Neural-network predictions for possibly hypothetical materials (not calculations):

compound & symmetry & functional & formation energy from the elements [eV atom⁻¹] \\
\hline
ZnAl$_2$GeN$_4$ & I$\bar{4}$2m, no. 121 & ML-HSE06 & -0.87 \\
Ca$_{13}$Ir$_2$ & C2/m, no. 12 & ML-r2SCAN & -0.15 \\